compound  space group  system  method  remark  result
Mg₃TiV₃F  Pm3̄m, no. 221  -  ML-DFT-r2SCAN  -  estimated band-gap energy 0.00 eV
CuPd (110)–Sb₂O₃ (100) (valentinite structure) interface  -  -  ML-r²SCAN+rVV10  this method failed a lab check  W_sep 0.80 J/m^2
Cs₃Li₂PuCl₉  P3̄m1, no. 164  -  ML-r²SCAN+rVV10  -  estimated band-gap energy 0.91 eV
ordered Mg₁.₅Cd₀.₅Au₃  P2₁/m, no. 11  -  ML-DFT-r2SCAN  -  estimated band-gap energy 0.00 eV
LiGe₃  R32, no. 155  -  ML-DFT-PBEsol  -  electrical resistivity at 300 K 39.9 μΩ-cm
RaAg₂Te₂  Pnma, no. 62  neutral Ra monovacancy, Ra-rich  ML-r²SCAN+rVV10  -  formation energy 4.77 eV
(101̄) ordered OsGe₀.₅Si₀.₅ surface  P2₁, no. 4  from the bulk band edges  ML-DFT-HSE06  -  ionization energy 4.90 eV
crystalline TiAlN₂ in contact with a-SiO₂  -  -  ML-DFT-r2SCAN  a learned potential made the glass; this method failed a lab check  effective work function (EWF) 3.19 eV
MgNi4Ru9Pt2  P-4m2  -  ML-r²SCAN, from the Fermi surface  -  mean free-carrier plasma frequency ω_pl 3.81 eV
(010) CsSmCdSe₃ surface  Cmcm, no. 63  from the bulk band edges  ML-r²SCAN+rVV10  4f levels left out  ionization energy 3.32 eV
Mg₃ZnSi₄As₈  I4₁/a, no. 88  -  ML-DFT-r2SCAN  -  conduction-band effective mass 0.39 m0
film of PtTe₂ on BP (001)  -  -  ML-DFT-r2SCAN  -  γ_int 0.96 J/m^2
PS(SH)  P2/m  -  ML-r²SCAN+U  without LO-TO splitting  highest phonon wavenumber at q = 0 (without LO–TO splitting) 2343 cm⁻¹
In0.8125Ga0.1875As/Cd0.4375Mg0.5625Se on InP(001)  -  -  ML-HSE06 with spin–orbit coupling  this method failed a lab check  ΔE_c (second layer relative to the first layer) 0.68 eV
Y₆Pd₂Ba  P3m1, no. 156  -  ML-DFT-r2SCAN  -  estimated band-gap energy 0.00 eV
La₄Ti₃Cr₃Ge₃O₂₁  P6₃/mmc, no. 194  -  ML-r²SCAN+U+rVV10 and HSE06  -  high-frequency dielectric constant 4.55
Ca₃Cu₄Bi₃IrS₁₁  C2/c, no. 15  -  ML-DFT-HSE06  -  high-frequency dielectric constant 9.0
Ce₂Sc₁₅Zn₉  Pm, no. 6  -  ML-DFT-r2SCAN  -  estimated band-gap energy 0.00 eV
Pmmn CuTe(001) on Fm-3m TaN(100), fit 2  -  -  ML-r²SCAN+rVV10  this method failed a lab check  W_sep 1.03 J/m^2
(011) Mg₄SiTeSe₂S₃ surface  C2, no. 5  from the bulk band edges  ML-DFT-r2SCAN  -  ionization energy 6.33 eV
Fm-3m K2PtCl6(111) on R-3m Bi2Te3(0001)  -  -  ML-r²SCAN+rVV10 with HSE06 band edges  -  ΔE_v (film relative to the substrate) -2.17 eV
Fe3Ir2Mn3  R3m  -  ML-DFT-r2SCAN  -  plasma frequency 3.12 eV
Ba₂PdSb₂  C2/m, no. 12  -  ML-r²SCAN+rVV10  -  shear elastic modulus 21.6 GPa
α-GaF₃ (011̄2) on orthorhombic PdF₄ (100)  -  -  ML-r²SCAN+rVV10  this method failed a lab check  W_sep 1.40 J/m^2